Machine-learning estimates for known or invented materials.

compound, symmetry, system, functional, remark, result
Ta-Co-Al-Ga compound Ta2Co4AlGa, "P4/mmm, #123", (1 1 1) surface plane, ML-r2SCAN, -, surface energy 2.87 J/m²
barium strontium silicide (BaSr3Si2), "Pmc2_1, #26", (0 1 2) surface plane, ML-r2SCAN, -, ionization potential 2.31 eV
SrSe (strontium selenide), "Fm-3m, #225", As atom occupying a Se lattice site, ML-HSE06, further charges may be stable, transition level above valence band (+1/0) 0.39 eV
"hexagonal AgCoO2(0001) on top of tetragonal SnO2(100), fit 2", -, -, ML-r²SCAN+rVV10 with HSE06 band edges, -, valence offset (film less substrate) 1.99 eV
Nb3Rh on α-Ga2O3(0001), -, -, ML-r2SCAN, -, interface energy -0.76 J/m²
Al2Hf3P2Pt3S20, "Cc, #9", -, ML-r²SCAN+rVV10, -, formation energy -0.92 eV per atom
Nd-Ni-Sn compound Nd2Ni2Sn, "P4/mbm, #127", -, ML-r2SCAN, -, plasma frequency 3.66 eV
rhombohedral As(0001) on orthorhombic Sb2S3(101), -, -, ML-r²SCAN+rVV10 with HSE06 band edges, this method failed a lab check, electron barrier 0.22 eV
niobium ruthenium silicide (Nb4RuSi3), "I4/mcm, #140", (0 0 1) surface plane, ML-r2SCAN, -, work function 4.04 eV
Cs5Cu4Pd5Sb6(10-11) surface, "P-6m2, #187", -, ML-r2SCAN, -, work function 3.10 eV
cubic CsBr(110) with a monoclinic ZrS3(001) overlayer, -, -, ML-r²SCAN+rVV10, this method failed a lab check, work of separation 0.24 J/m²
"P21/m HfSe3(10-1) on Pnma SrH2(001), fit 3", -, -, ML-r²SCAN+rVV10 with HSE06 band edges, -, valence offset (film less substrate) 1.45 eV
barium silver antimonide (BaAgSb), "P6_3/mmc, #194", (10-11) surface plane, ML-r²SCAN+rVV10, -, surface energy 0.78 J/m²
yttrium terbium oxide (YTbO3), "P6_3/mmc, #194", -, ML-HSE06, -, electronic permittivity 3.59
Tc3La electrode on ZrO2, -, -, ML-r2SCAN, a learned potential made the glass, unrelaxed work of separation 3.07 J/m²
calcium nickel tantalum oxide (CaNiTa2O7), "P2_1/c, #14", "(0 0 1) surface plane, from the bulk band edges", ML-r2SCAN, -, ionization potential 7.12 eV